Estimated by a model fitted to DFT

| crystal | space group | case | functional | result |
|---|---|---|---|---|
| 2H-MoS2 | P63/mmc | complex of Cl occupying one S site and a single C interstitial at nearest-neighbour separation | ML-HSE06 | binding energy for all-neutral constituents 0.78 eV |
| 2H-WS2 | - | one Se atom in place of a host S atom next to substitutional C on the S site | ML-estimated HSE06 | binding energy (positive if they attract) (Fermi level at mid-gap) 0.03 eV |